Learned estimates of DFT results (not calculations):

With ML-r²SCAN+rVV10, we obtain for the Ca(111)/Ta-terminated tungsten carbide-type TaN(10−11) interface (remark: this method failed a lab check) a work of separation of 2.27 J m-2.